Machine-learning estimates, not calculations

ML-predicted r2SCAN+rVV10 predicts that Pt3Si(11-1) [C2/m] on top of LaH2(110) [Fm-3m] has a work of separation of 2.76 J/m².
ML-predicted r2SCAN+rVV10 predicts that Pnma PtSi(100) on Pm-3m HoMg(100) has a work of separation of 3.84 J/m².
ML-predicted r2SCAN+rVV10 gives PdSe2(001) [Pbca] on top of CdS(100) [F-43m] a work of separation of 0.49 J/m².
ML-predicted r2SCAN+rVV10 predicts that NdOBr(001) [P4/nmm] on top of BiOCl(001) [P4/nmm] has a work of separation of 0.46 J/m².